Q: What does ML-HSE06 hybrid DFT give for a C(P) center in Ca3Sb2As4P6S3 [P21/m] (remark: further charges may be stable)?
A: The charge-state transition level (-1/0) referenced to the VBM is 0.07 eV.

Q: What does ML-r²SCAN with HSE06 band edges give for B on Si's site in Al4SiC4 [P63mc] (remark: further charges may be stable)?
A: The charge-state transition level (-1/0) referenced to the VBM is 0.41 eV.

Q: What does ML-r²SCAN with HSE06 band edges give for Be on B's site in SrB2S4 [P21/c] (remark: further charges may be stable)?
A: The charge-state transition level (-1/0) referenced to the VBM is 0.61 eV.

Q: What does ML-HSE06 hybrid DFT give for Li on Te's site in Cs2TiTe2S [C2/m] (remark: further charges may be stable)?
A: The charge-state transition level (-1/0) referenced to the VBM is 2.02 eV.

Task: estimate the ML-DD-RSH-CAM result for a Li(Hg) center in CuHgSBr [Pmma] (remark: further charges may be stable).
Answer: charge-state transition level (-1/0) referenced to the VBM 1.15 eV

Q: What does ML-r²SCAN with HSE06 band edges give for a Ca(La) center in LaMg2NbN4 [Pmn21] (remark: further charges may be stable)?
A: The charge-state transition level (-1/0) referenced to the VBM is 0.40 eV.

Q: What does ML-DD-RSH-CAM give for B on Si's site in Cs6Si43H6 [R32] (remark: further charges may be stable)?
A: The charge-state transition level (-1/0) referenced to the VBM is 0.19 eV.

Task: estimate the ML-DD-RSH-CAM result for a C(O) center in barium magnesium tantalate [P-3m1] (remark: further charges may be stable).
Answer: charge-state transition level (-1/0) referenced to the VBM 3.87 eV

Task: estimate the ML-DD-RSH-CAM result for a Li(Mg) center in MgSn(BO3)2 [R-3] (remark: further charges may be stable).
Answer: charge-state transition level (-1/0) referenced to the VBM 2.32 eV

Q: What does ML-DD-RSH-CAM give for a V(F) center in zinc hexafluorogermanate [R-3] (remark: further charges may be stable)?
A: The charge-state transition level (-1/0) referenced to the VBM is 8.78 eV.

Q: What does ML-r²SCAN with HSE06 band edges give for a C(P) center in Au3SnP7 [P21/m] (remark: further charges may be stable)?
A: The charge-state transition level (-1/0) referenced to the VBM is 0.03 eV.

Task: estimate the ML-r²SCAN with HSE06 band edges result for N on O's site in Ca2TiO4 [Pnma] (remark: further charges may be stable).
Answer: charge-state transition level (-1/0) referenced to the VBM 2.63 eV